Machine-learning estimates for materials that may not exist

Crystal  Theory  Remark  Work of separation [J/m²]
I-42d AgInSe2(110) on I-42d SiO2(110)  ML-r²SCAN+rVV10  this method failed a lab check  1.22
Ca₃AsN(100) grown on ScGaAs₂(100) [Pmc2₁] [wurtzite (11-20)]  ML-r²SCAN+rVV10  this method failed a lab check  1.35
Rb₂PtS₂(001) grown on yttrium fluoride (010)  ML-r²SCAN+rVV10  this method failed a lab check  0.29
cadmium(0001) grown on protactinium(101), lattice match 2  ML-r²SCAN+rVV10  this method failed a lab check  2.01
titanium carbide (100) grown on copper gallium diselenide (101)  ML-r²SCAN+rVV10  this method failed a lab check  0.79
titanium ditelluride (0001) grown on lithium bromide (100)  ML-r²SCAN+rVV10  this method failed a lab check  0.23
rhombohedral molybdenum disulfide (0001) grown on AgScO₂(112̄0), lattice match 2  ML-r²SCAN+rVV10  this method failed a lab check  0.48
Pm-3m CoAl(110) on P63/mmc Na3P(0001)  ML-r²SCAN+rVV10  this method failed a lab check  0.80
Cmc21 Ag2GeS3(010) on F-43m AlP(110)  ML-r²SCAN+rVV10  this method failed a lab check  1.29
silver gallium selenide (101) grown on tetragonal hafnium oxide (100)  ML-r²SCAN+rVV10  this method failed a lab check  0.83
Im-3m Mo(100) on P4/mmm FeNi(001)  ML-r²SCAN+rVV10  this method failed a lab check  4.87
osmium(0001) grown on ScNi₂(100)  ML-r²SCAN+rVV10  this method failed a lab check  4.70
I222 Ag2BaSnSe4(010) on P63mc CdS(10-10)  ML-r²SCAN+rVV10  this method failed a lab check  0.49
potassium niobate (010) grown on aluminum nitride (112̄0)  ML-r²SCAN+rVV10  this method failed a lab check  1.52
ZrMo₂(110) grown on tribarium silicate (001)  ML-r²SCAN+rVV10  this method failed a lab check  1.74
gold(I) bromide (001) grown on hexagonal molybdenum disulfide (0001)  ML-r²SCAN+rVV10  this method failed a lab check  0.21
Mn₃Ga(112) grown on phosphorus(010)  ML-r²SCAN+rVV10  this method failed a lab check  1.39
Pmn21 Ag3PS4(010) on P63/mmc MoSe2(0001)  ML-r²SCAN+rVV10  this method failed a lab check  0.31
germanium selenide (100) grown on tantalum(V) nitride (001)  ML-r²SCAN+rVV10  this method failed a lab check  0.93
strontium cyanamide (112̄0) grown on tin disulfide (0001)  ML-r²SCAN+rVV10  this method failed a lab check  0.32
P63/mmc C(0001) on Pm-3m RbCaF3(110)  ML-r²SCAN+rVV10  this method failed a lab check  0.23
aluminum(111) grown on ErAuSn(100)  ML-r²SCAN+rVV10  this method failed a lab check  1.73
scandium diboride (0001) grown on CaIn₂P₂(0001)  ML-r²SCAN+rVV10  this method failed a lab check  2.81
ruthenium(101̄1) grown on ruthenium aluminide (110), lattice match 4  ML-r²SCAN+rVV10  this method failed a lab check  5.62